Within ML-DFT (r2SCAN), Co2CuGe [No. 139] is found to have a predicted energy band gap of 0.00 eV.